Values estimated by a neural network for known or invented materials (not first-principles results)

With ML-HSE06 with spin–orbit coupling, we obtain for the GaSb–InAlSb (In fraction 0.375) heterointerface, strained to InAs₀.₁₂₅Sb₀.₈₇₅ (001) (remark: this method failed a lab check) a conduction-band offset (In₀.₃₇₅Al₀.₆₂₅Sb minus GaSb) of 0.71 eV.
Calculations on the AlGaN (Al fraction 0.5625)–In₀.₁₂₅Al₀.₃₇₅Ga₀.₅N heterointerface, strained to Al₀.₅Ga₀.₅N (0001) with ML-HSE06 with spin–orbit coupling (remark: this method failed a lab check) yield a conduction-band offset (In₀.₁₂₅Al₀.₃₇₅Ga₀.₅N minus Al₀.₅₆₂₅Ga₀.₄₃₇₅N) of -0.67 eV.
With ML-HSE06 with spin–orbit coupling, we obtain for the AlGaAs (Al fraction 0.5625)–AlAs heterointerface, strained to In₀.₁₂₅Ga₀.₈₇₅As (001) (remark: this method failed a lab check) a conduction-band offset (AlAs minus Al₀.₅₆₂₅Ga₀.₄₃₇₅As) of -0.24 eV.
Calculations on the InAsP (P fraction 0.3125)–MgSeTe (Te fraction 0.375) heterointerface, strained to InAs (110) with ML-HSE06 with spin–orbit coupling (remark: this method failed a lab check) yield a conduction-band offset (MgSe₀.₆₂₅Te₀.₃₇₅ minus InAs₀.₆₈₇₅P₀.₃₁₂₅) of 1.35 eV.
With ML-HSE06 with spin–orbit coupling, we obtain for the InAlP (In fraction 0.375)–CdS heterointerface, strained to InP (001) (remark: this method failed a lab check) a conduction-band offset (CdS minus In₀.₃₇₅Al₀.₆₂₅P) of -0.56 eV.
With ML-HSE06 with spin–orbit coupling, we obtain for AlAs0.5625Sb0.4375/GaAs0.0625Sb0.9375 on InP(001) (remark: this method failed a lab check) a conduction-band offset (GaAs₀.₀₆₂₅Sb₀.₉₃₇₅ minus AlAs₀.₅₆₂₅Sb₀.₄₃₇₅) of 0.04 eV.
With ML-HSE06 with spin–orbit coupling, we obtain for In0.5Al0.5As/In0.1875Ga0.8125As on GaAs(001) (remark: this method failed a lab check) a conduction-band offset (In₀.₁₈₇₅Ga₀.₈₁₂₅As minus In₀.₅Al₀.₅As) of -0.31 eV.
Calculations on the InAsSb (Sb fraction 0.0625)–In₀.₈₁₂₅Ga₀.₁₈₇₅As₀.₈₁₂₅Sb₀.₁₈₇₅ heterointerface, strained to InAs (001) with ML-HSE06 with spin–orbit coupling (remark: this method failed a lab check) yield a conduction-band offset (In₀.₈₁₂₅Ga₀.₁₈₇₅As₀.₈₁₂₅Sb₀.₁₈₇₅ minus InAs₀.₉₃₇₅Sb₀.₀₆₂₅) of 0.06 eV.